Approximate values from a learned model:

ML-DFT-r2SCAN gives monoclinic Ba3MgAlGaGe in P21/m, #11 a highest plasma frequency ω_p in any direction of 1.9 eV.
ML-DFT-r2SCAN predicts that orthorhombic Lu4Ni2C5 in Pmm2, #25 has a highest plasma frequency ω_p in any direction of 4.4 eV.
ML-DFT-r2SCAN gives Y2ZnCr2Ni6Ir5 in Pmmm a highest plasma frequency ω_p in any direction of 3.5 eV.
ML-DFT-r2SCAN gives Mg6RuMn12 in R-3 a highest plasma frequency ω_p in any direction of 1.9 eV.
ML-DFT-r2SCAN predicts that orthorhombic Sc3Ni2Ga6 in Pnma, #62 has a highest plasma frequency ω_p in any direction of 2.7 eV.
ML-r2SCAN+rVV10 gives monoclinic CoVSe4 in P2/m, #10 a highest plasma frequency ω_p in any direction of 3.1 eV.
ML-DFT-r2SCAN gives monoclinic YSc5 in Cm, #8 a highest plasma frequency ω_p in any direction of 2.7 eV.
ML-r2SCAN+U predicts that CuSbCO6 in P-31c has a highest plasma frequency ω_p in any direction of 0.6 eV.